ML-HSE06 + spin-orbit coupling gives an In₀.₃₁₂₅Ga₀.₆₈₇₅As₀.₇₅Sb₀.₂₅/MgSe heterostructure on InAs(110) (remark: this method failed a lab check) a valence band discontinuity ΔE_v (positive if higher in In₀.₃₁₂₅Ga₀.₆₈₇₅As₀.₇₅Sb₀.₂₅) of 2.1 eV.